Compound	Symmetry	Functional	Result
Co$_3$Sn$_4$	C2/m	ML-DFT-r2SCAN	mean linear thermal expansion at 300 K 13.3 ppm/K
Ca$_2$NiZn$_4$B$_4$	Fmmm	ML-r2SCAN, quasi-harmonic to first order	mean linear thermal expansion at 300 K by r2SCAN 13.1 10⁻⁶/K
HgNiO$_3$	R$\bar{3}$c	ML-DFT-r2SCAN	mean linear thermal expansion at 300 K 9.7 ppm/K
Dy3Zr2Co7Ge2C6	I-4m2	ML-r2SCAN, quasi-harmonic to first order	mean linear thermal expansion at 300 K by r2SCAN 7.1 10⁻⁶/K
Sc$_2$Sn$_4$O$_7$	P1	ML-r2SCAN, quasi-harmonic to first order	mean linear thermal expansion at 300 K by r2SCAN 8.8 10⁻⁶/K
Ga$_{21}$Co$_9$Sn$_{14}$Ir$_6$	Im$\bar{3}$m	ML-r2SCAN, quasi-harmonic to first order	mean linear thermal expansion at 300 K by r2SCAN 12.7 10⁻⁶/K
Ti2NbCu	P4/mmm	ML-r2SCAN, quasi-harmonic to first order	mean linear thermal expansion at 300 K by r2SCAN 8.9 10⁻⁶/K
La7Al9P15Pt14	Imma	ML-r2SCAN, quasi-harmonic to first order	mean linear thermal expansion at 300 K by r2SCAN 8.7 10⁻⁶/K
Ca$_{16}$Ge$_{15}$SiO$_{48}$	P$\bar{1}$	ML-DFT-r2SCAN	mean linear thermal expansion at 300 K 8.8 ppm/K
Cs$_3$Ta$_2$Tl$_3$W$_3$S$_{17}$	P2$_1$/m	ML-r2SCAN+rVV10, quasi-harmonic to first order	mean linear thermal expansion at 300 K by r2SCAN 23.4 10⁻⁶/K
As10Se9S6	P21/m	ML-DFT-r2SCAN	mean linear thermal expansion at 300 K 19.9 ppm/K
Ir$_2$RuO$_6$	P$\bar{3}$m1	ML-r2SCAN+U	mean linear thermal expansion at 300 K 4.4 ppm/K
Y2RhIn3	Pmm2	ML-r2SCAN, quasi-harmonic to first order	mean linear thermal expansion at 300 K by r2SCAN 13.0 10⁻⁶/K
Ga$_{16}$SbAs$_{15}$	I$\bar{4}$3m	ML-r2SCAN+rVV10, quasi-harmonic to first order	mean linear thermal expansion at 300 K by r2SCAN 6.3 10⁻⁶/K
C15H17BrO3S	P-1	ML-DFT-r2SCAN	mean linear thermal expansion at 300 K 23.8 ppm/K
RbTaS2	P63/mmc	ML-DFT-r2SCAN	mean linear thermal expansion at 300 K 11.2 ppm/K